Estimated by a model fitted to DFT

estimated HSE06 run on zinc-blende SiGe, complex of an extra Be atom between lattice sites and the Ge monovacancy at nearest-neighbour separation, an ordered alloy (remark: shallow levels aren't counted) finished: ε(0/-1) above the valence band maximum = 0.47 eV
ML-HSE06 run on alpha-Al2O3, N_O-W_Al pair (remark: shallow levels aren't counted) finished: transition level above valence band (-2/-3) = 7.96 eV
surrogate HSE06 run on HfO2 (Pca21), P_Hf substitution next to interstitial oxygen finished: binding energy (positive if they attract) (P_Hf(-3) + O_i(-2) → P_Hf–O_i(-5)) = 0.06 eV
ML-estimated HSE06 run on 3C-SiC (F-43m), B_C-Mo_Si complex finished: binding energy when E_F lies at the conduction band's bottom = 0.44 eV